Estimated by a model fitted to DFT

Crystal  Case  Method  Result
InP  interstitial vanadium diffusion, charge state +4  ML-estimated DFT-r2SCAN  migration barrier 1.93 eV
4H-SiC  F_Si-P_C pair  ML-estimated HSE06  defect-pair binding energy for F_Si(-3) + P_C(+1) → F_Si–P_C(-2) 3.5 eV
α-Al2O3  Be occupying one Al site as a nearest neighbour of Cl occupying one O site  estimated HSE06  neutral complex dissociation energy 8.47 eV
monoclinic HfO2  Te in place of one O atom next to a Cu interstitial  surrogate HSE06  reaction energy gain for Te_O(+6) + Cu_i(+2) → Te_O–Cu_i(+8) -2.08 eV